Throughout this document, values are a machine-learned model's estimates of what the named functional would produce, not calculations or measurements. Some random noise has been added.

Evaluating the relaxed work of separation (cost per unit area of detaching the film, with the impurity on the more favourable face) for a layer of Mg (0001) on a substrate of CrB-type YSi (010) with 1.3e15 atoms/cm² of C sandwiched between them (remark: not checked against measurements) with ML-predicted r2SCAN gives 0.9 J/m2.
For the work of separation after relaxation for a film of Ni (111) on rutile-type SnO2 (110) with 8.2 atoms of Al per square nanometre at the interface (remark: this method failed a lab check: a work of adhesion's change between two substrates), the ML-predicted r²SCAN+rVV10 value is 3.2 J/m2.
Applied to the Ag (111)/SiO2 (111) (α-cristobalite type) boundary decorated with Cl impurities at 1.0e15 cm⁻² (remark: this method failed a lab check: a work of adhesion's change between two substrates), ML-predicted r²SCAN+rVV10 gives the film-substrate work of separation (including relaxation, with the impurity remaining on the surface where it is more stable) as 0.4 J/m2.
For reference, the ML-predicted r2SCAN impurity-modified work of separation for the Cr (110)/bixbyite-type Y2O3 (110) junction incorporating O at a dose of 1.0e15 cm^-2 (remark: not checked against measurements) is about 1.0 J/m2.
For Bi (0001) on FeB-type TiSi (210) with 6.2 H atoms per square nanometre where the two meet (remark: not checked against measurements), we find the ML-predicted r2SCAN impurity-modified work of separation to be 0.5 J/m2.
For the separation energy per unit area (after relaxation, impurity kept on the side that minimizes the energy) of an interface holding 0.80 ML of C between TiAl (101) and Pd-terminated delafossite-type PdCoO2 (0001) (remark: not checked against measurements), ML-predicted r2SCAN yields 3.1 J/m2.
The short answer is that the ML-predicted r2SCAN relaxed adhesion energy (work per area to split the interface, minimized over which surface keeps the impurity) for a layer of Pb (001) on a substrate of tugarinovite-type WO2 (111) with B at a dose of 1.8e14 cm^-2 sandwiched between them (remark: not checked against measurements) is 0.5 J/m2.
Evaluating the relaxed work of adhesion for the Pb (111)-on-Pb-terminated tetragonal perovskite-type PbTiO3 (100) interface carrying a sheet density of 9.8e14 S atoms per cm² (remark: this method failed a lab check: a work of adhesion's change between two substrates) with ML-predicted r²SCAN+rVV10 gives 0.4 J/m2.
This section concerns an interface holding a sheet density of 7.0e14 Cl atoms per cm² between Sn (100) and Fe2P-type Pd2Si (10-11) (remark: this method has passed no lab check, and failed one on pairs that react), whose relaxed work of separation in ML-predicted r²SCAN+rVV10 is 0.8 J/m2.
This section concerns an interface holding F impurities at 8.8e14 cm⁻² between In (101) and fluorite-type NiSi2 (110) (remark: this method has passed no lab check, and failed one on pairs that react), whose relaxed separation work in ML-predicted r²SCAN+rVV10 is 0.6 J/m2.
For a layer of W (110) on a substrate of rock salt-type NbC (110) with 3/4 ML of Al sandwiched between them (remark: this method has passed no lab check, and failed one on pairs that react), the work of separation (relaxed, with the impurity staying on whichever surface gives the lower energy) at the ML-predicted r²SCAN+rVV10 level of theory is about 3.9 J/m2.
Question: For Pb (111)/scheelite-type HfGeO4 (112) with Mn impurities at 9.3e14 cm⁻² between film and substrate (remark: this method failed a lab check: a work of adhesion's change between two substrates), what is the impurity-modified work of separation in ML-predicted r²SCAN+rVV10? Answer: about 1.5 J/m2.
With exchange and correlation described by ML-predicted r2SCAN, the interfacial work of separation for Al2O3 (0001) (corundum type) coated with Ir (001), with 1.2e15 C atoms per square centimetre at the boundary (remark: not checked against measurements) is 0.5 J/m2.
The table lists the ML-predicted r2SCAN relaxed work of separation (impurity left on the energetically preferred surface) for Pd (111) on CrB-type VB (111) with Mg at 0.38 monolayer coverage between them (remark: not checked against measurements) as 2.7 J/m2.
Note on rock salt-type LiF (110) coated with In (101), with an amount of Mn equivalent to 0.93 ML at the boundary (remark: not checked against measurements): work of separation with ML-predicted r2SCAN is 0.62 J/m2.
For the work of separation of the interface between Sb (0001) and B-type pentoxide-type Ta2O5 (100) containing an amount of S equivalent to 1.57 ML (remark: this method failed a lab check: a work of adhesion's change between two substrates), ML-predicted r²SCAN+rVV10 yields about 0.4 J/m2.
